Calculated results with some random noise added

1. h-BN (P6_3/mmc, #194), complex of silicon on the boron site and beryllium on the boron site (SiB–BeB): approximate HSE06 (remark: Be_B–Si_B(-2) may not be converged) (2-/0) level relative to the valence band maximum 4.14 eV